Estimates, from a fitted model

For each compound: ML-estimated hardness [GPa]; ML-estimated highest phonon frequency [wavenumbers]; ML-estimated thermal conductivity [W/(m K)]; ML-estimated formation enthalpy [eV/atom]; ML-estimated polycrystalline bulk modulus [GPa]
Rh3SnC: 5.4 563 13.7 -0.26 209
BaBiS (P2₁3): 1.6 265 1.93 -1.4 37.9
ZnGeO₃ (zinc metagermanate): 10 715 7.2 -1.9 195
CuLiTe: 1.9 303 2.01 -0.63 45.6
Mo₃.₅Se₁.₅SiB₂: 10 652 13.2 -0.49 175
Ba0.94Sr0.06Ag2As2: 2.1 190 4.68 -0.55 54
Fe₄SiO₈ (C2/m): 9 943 5.8 -2.0 176
HgPt₂O₃: 4.6 632 5.2 -0.50 143
ZrN₁₂: 1.6 2507 2.78 0.34 14.2
Gd2HgO4: 4.8 640 2.57 -2.9 111
LaNbTi: 2.2 233 6.9 0.01 63
AlCuPtB₂: 11 783 19.7 -0.32 194
NiGeMo: 6.6 314 5.2 -0.27 206
HoAg₂P₂: 2.9 337 13.2 -0.64 86
BaY2O4: 7.2 595 2.62 -3.7 119
LaNaSn: 2.2 179 1.44 -0.63 40.5